* CrCu₄Pd₅ [P4/mmm, no. 123]: ML-r2SCAN mean interband ε2 from 800 to 2500 nm 49.3
* PrNi2Pt3 [P6/mmm]: ML-r2SCAN highest plasma frequency 4.68 eV